Approximate values from a learned model for materials that may not exist (not simulated directly).

We ran ML-r²SCAN on amorphous Sb37Ge19Te44 (remark: a learned potential made the glass) and found that its static dielectric constant is 41.7.
When a-Si0.74Ca0.22B0.04O1.76 is calculated with ML-r²SCAN (remark: a learned potential made the glass), the static dielectric constant is 5.78.
When amorphous hafnium strontium oxynitride (Sr/(Hf+Sr) = 0.47, N/(N+O) = 0.32) is calculated with ML-r²SCAN (remark: a learned potential made the glass), the static dielectric constant is 16.1.
When a-Zn0.24Sb0.14Te0.17Se0.45 is calculated with ML-r²SCAN (remark: a learned potential made the glass), the static dielectric constant is 19.9.
We ran ML-r²SCAN on a-Si–B–C (18 at.% Si, 19 at.% B and 63 at.% C, 2.628 g/cm3) (remark: a learned potential made the glass) and found that its static dielectric constant is 14.6.
When a-Sn0.09Si0.38Te0.53 is calculated with ML-r²SCAN (remark: a learned potential made the glass), the static dielectric constant is 15.4.
We ran ML-r²SCAN on amorphous silicon boron lanthanum oxynitride (B/(Si+B+La) = 0.19, La/(Si+B+La) = 0.08, N/(N+O) = 0.6) (remark: a learned potential made the glass) and found that its static dielectric constant is 7.9.
When amorphous Al52Si25C23 oxide is calculated with ML-r²SCAN (remark: a learned potential made the glass), the static dielectric constant is 5.73.
We ran ML-r²SCAN on a-Al0.53Hf0.35Zr0.12O1.735 (remark: a learned potential made the glass) and found that its static dielectric constant is 14.2.
When amorphous tantalum scandium oxynitride (Sc/(Ta+Sc) = 0.44, N/(N+O) = 0.5) is calculated with ML-r²SCAN (remark: a learned potential made the glass), the static dielectric constant is 25.7.
When a-W0.53Sr0.47O2.06 is calculated with ML-r²SCAN (remark: a learned potential made the glass), the static dielectric constant is 10.5.
We ran ML-r²SCAN on a-Al0.4La0.28Zr0.2Ti0.12O1.66 (remark: a learned potential made the glass) and found that its static dielectric constant is 18.1.
When a-Hf0.32Mg0.31Al0.27Sr0.1O1.455 is calculated with ML-r²SCAN (remark: a learned potential made the glass), the static dielectric constant is 13.1.
When amorphous zirconium gallium silicon oxynitride (Ga/(Zr+Ga+Si) = 0.38, Si/(Zr+Ga+Si) = 0.22, N/(N+O) = 0.17) is calculated with ML-r²SCAN (remark: a learned potential made the glass), the static dielectric constant is 14.9.
We ran ML-r²SCAN on a-SiH (atomic ratio Si:H = 70:30, 2.048 g/cm3) (remark: a learned potential made the glass) and found that its static dielectric constant is 12.2.
We ran ML-r²SCAN on a-Y0.57Al0.43O1.5 (remark: a learned potential made the glass) and found that its static dielectric constant is 14.4.